These calculated values have been blurred a little, so none is exact.

Going by approximate r2SCAN meta-GGA, the solute segregation energy ΔE_seg referenced to a bulk-like site in Si for substitutional N on Ge or Si sites at the Si/Si0.75Ge0.25(001) heterointerface (1.66 × 10¹⁴ atoms per square centimeter) (remark: another sort of site lies lower; the alloy is an ordered stand-in; a nearly equal site gives another shift) should be -0.23 eV.
The approximate r2SCAN meta-GGA functional places the unrelaxed work of separation for crystalline Ru3Hf on a-ZrO2 (remark: a learned potential made the glass) at 3.55 J m⁻².
The predicted energy difference ΔE for Si-site substitution in bulk-like Si, measured from the main interface site for substitutional C on Ge or Si sites at the Ge/Si(111) interface (1.95 × 10¹⁴ atoms per square centimeter), using approximate r2SCAN meta-GGA, is 0.06 eV.
The approximate r²SCAN with HSE06 band edges value of the hole barrier height for Pd2Ge/Ga2AsSb(001) (remark: this method failed a lab check: a barrier's change between two contacts on one III–V crystal; this method failed a lab check: a barrier's change between two nitrides or other such compounds on Si or Ge) is about 0.35 eV.
The short answer is that the approximate r2SCAN meta-GGA energy of the highest-lying transition state in which the impurity atom moves for V_Ti-mediated Co_Ti diffusion in TiC (Fm-3m, rock-salt) (remark: The search reached its limit of time before it had tried every likely hop, so a lower path is likelier than usual; The C atoms round a vacancy of Ti can bond to each other in many ways, of which a search meets only some) is about 5.63 eV.
When S on C's site next to interstitial C in C (Fd-3m) (remark: the host may rearrange around S_C–C_i(0)) is treated with approximate HSE06 hybrid DFT, the binding energy (neutral pair from neutral constituents, positive if bound) is 6.01 eV.
Applied to N on O's site next to W on Hf's site in HfZrO4 (Pc, an ordered alloy) (remark: some electrons of N_O–W_Hf(-4) may be the host's own; a level of N_O–W_Hf may be missing), approximate PBE0 gives the (3−/4−) transition level above the valence band as 5.5 eV.
Here the ΔE_c (Sr0.9Hf0.1O1.1 relative to Si) for the Si–a-Sr0.9Hf0.1O1.1 interface (remark: a learned potential made the glass; this method failed its lab check) is given by approximate r²SCAN with hybrid band edges as 1.0 eV.
Method: approximate HSE06 hybrid DFT; property: migration barrier in the (1 0 0) plane; structure: V_O-mediated F_O diffusion in HfO2 (P2_1/c, monoclinic, +1 charge state); value: 2.80 eV.
The approximate r2SCAN meta-GGA data give the energy of the highest-lying transition state in which the impurity atom moves for V_Ti-mediated W_Ti diffusion in TiC (Fm-3m, rock-salt) (remark: The C atoms round a vacancy of Ti can bond to each other in many ways, of which a search meets only some) as about 7.03 eV.
For V_S-mediated Se_S diffusion in MoS2 (P6_3/mmc, bulk 2H, neutral) (remark: At the highest saddle the closed shell isn't the lowest electronic state; If the spin changes on the way, to 2 unpaired electrons, the barrier in r2SCAN could be as low as 2.49 eV; If the spin changes on the way, to 2 unpaired electrons, the barrier in HSE06 could be as low as 2.41 eV), we find the approximate HSE06 hybrid DFT energy of the highest-lying transition state in which the impurity atom moves to be about 2.2 eV.
The approximate HSE06 hybrid DFT binding energy (neutral pair from neutral constituents, positive if bound) for C on As's site next to C on As's site in cubic BAs (F-43m) is 0.12 eV.
Based on approximate r2SCAN meta-GGA, the lowest obtained energy ΔE_min at 5.68 Å defect spacing and charge 0, measured from the closest-pair configuration for the carbon-tin pair (C_Ge–Sn_Ge) in diamond-cubic Ge (Fd-3m) is estimated at 0.21 eV.
The approximate r²SCAN+rVV10 with HSE06 band edges result for the electron barrier height of WSi2(110) (I4/mmm) on top of MgTe(10-10) (P6_3mc) (remark: this method failed a lab check: a barrier's change between two metals on one substrate) is about 1.24 eV.
Note that the approximate r2SCAN meta-GGA energy of segregation per defect for a Σ13(134) grain boundary in Ir with C at interstitial site 3, F at the roomy substitutional site and N at the tight substitutional site is about -0.97 eV.
The approximate r2SCAN meta-GGA number for the upper limit of the migration energy for three-dimensional diffusion of lithium interstitial migration in GeO2 (P4_2/mnm, rutile, +1 charge state) is 2.03 eV.
Entry for V_Al-mediated Ge_Al diffusion in Al (Fm-3m, fcc): approximate r2SCAN meta-GGA energy of the highest-lying transition state in which the impurity atom moves = about 0.83 eV.
